GaTiZrYO7 (space group P212121)
functional: ML-HSE06
normal-incidence reflectance below the band gap: 0.124